# Neural-network predictions for real and hypothetical materials

Formula; Space group; Functional; Formation energy per atom [eV atom⁻¹]
monoclinic Hf2NbIrBi2; Pm; ML-r2SCAN meta-GGA; -0.47